Machine-learning estimates, not calculations

- 4H-SiC in P63mc, Mg on Si's site next to interstitial vanadium (V, which isn't a vacancy): surrogate HSE06 binding energy of the complex (positive = bound) for Fermi level at the conduction band minimum 0.93 eV